At the ML-r²SCAN+rVV10 with HSE06 band edges level, a cesium-on-barium substitution in monoclinic BaCa₅Te₆ in C2/m (at the chemical potential limit most favorable to the defect) (remark: further charges may be stable) shows a formation energy with Fermi level in mid gap of 0.09 eV.
According to ML-r²SCAN with HSE06 band edges, S on In's site in Ag2InCoS4 in I-4 (in the growth that favours it most) (remark: further charges may be stable) has a formation energy with Fermi level in mid gap of 1.77 eV.
At the ML-r²SCAN with HSE06 band edges level, N on Si's site in La4Si2O7Se3 in I41/amd (in the growth that favours it most) (remark: further charges may be stable) shows a formation energy with Fermi level in mid gap of 5.06 eV.
According to ML-r²SCAN with HSE06 band edges, Ti on F's site in CaSnF6 in R-3 (in the growth that favours it most) (remark: further charges may be stable) has a formation energy with Fermi level in mid gap of 2.46 eV.